Neural-network predictions for materials that may not exist (not simulated directly):

When ErMg3 in Pnma, #62 is calculated with ML-r2SCAN, the hydrostatic bulk modulus is 43 GPa.
We ran ML-r2SCAN on Mg4Ga2AgGe in P-6m2, #187 and found that its hydrostatic bulk modulus is 57 GPa.
We ran ML-r2SCAN on Sr4Sc6Nb2In3O14 in I4/mmm, #139 and found that its hydrostatic bulk modulus is 105 GPa.
We ran ML-r2SCAN on ZrRuSe in F-43m, #216 and found that its hydrostatic bulk modulus is 162 GPa.
We ran ML-r2SCAN on LaY2Si4Ga2 in C2/m and found that its hydrostatic bulk modulus is 81 GPa.
When Sr8Sc in I4/mmm, #139 is calculated with ML-r2SCAN, the hydrostatic bulk modulus is 13 GPa.
When Sc6CuAg2 in Amm2, #38 is calculated with ML-r2SCAN, the hydrostatic bulk modulus is 73 GPa.
When Sc8As4PSe3 in R-3m is calculated with ML-r2SCAN, the hydrostatic bulk modulus is 91 GPa.
We ran ML-r2SCAN on Zr6IrMg2 in R-3m and found that its hydrostatic bulk modulus is 90 GPa.
We ran ML-r2SCAN on La2RhZnN in P4/mmm, #123 and found that its hydrostatic bulk modulus is 93 GPa.
We ran ML-r2SCAN+U on Y2Ni2O5 in Pna2_1, #33 and found that its hydrostatic bulk modulus is 139 GPa.
We ran ML-r2SCAN on Zr2Cd3 in R-3m, #166 and found that its hydrostatic bulk modulus is 81 GPa.
When TiCoRhGe in I-4m2, #119 is calculated with ML-r2SCAN, the hydrostatic bulk modulus is 209 GPa.
We ran ML-r2SCAN on Y5PtRh6 in Immm and found that its hydrostatic bulk modulus is 132 GPa.
We ran ML-r2SCAN+U on Mo2F7 in C2/c, #15 and found that its hydrostatic bulk modulus is 25 GPa.
We ran ML-r2SCAN on Ba3Al6Re4Ag18Pd6 in R-3, #148 and found that its hydrostatic bulk modulus is 89 GPa.
We ran ML-r2SCAN+rVV10 on Li2Sn5Pd2Se7 in Pcca, #54 and found that its hydrostatic bulk modulus is 43 GPa.
We ran ML-r2SCAN on Ra3Cu3(PO4)4 in P2_1/c, #14 and found that its hydrostatic bulk modulus is 66 GPa.
When KErS2 in R-3m, #166 is calculated with ML-r2SCAN+rVV10, the hydrostatic bulk modulus is 50 GPa.
When Pb2HgO2(SO4) in Cmce, #64 is calculated with ML-r2SCAN, the hydrostatic bulk modulus is 53 GPa.
We ran ML-r2SCAN+rVV10 on K2RuBr6 in P2_1/c, #14 and found that its hydrostatic bulk modulus is 17 GPa.
When SrBi2ScO6 in R3, #146 is calculated with ML-r2SCAN, the hydrostatic bulk modulus is 104 GPa.
We ran ML-r2SCAN+rVV10 on Po2SO7 in Pmn2_1, #31 and found that its hydrostatic bulk modulus is 48 GPa.
When AgCdScS3 in P1, #1 is calculated with ML-r2SCAN+rVV10, the hydrostatic bulk modulus is 63 GPa.